Output of a DFT surrogate for materials that may not exist (not simulated directly)

Cd₂P₂O₇ (P1̄, #2); ML-HSE06; optical dielectric constant 2.95
YAlAsP (R3m, #160); ML-HSE06; optical dielectric constant 9.5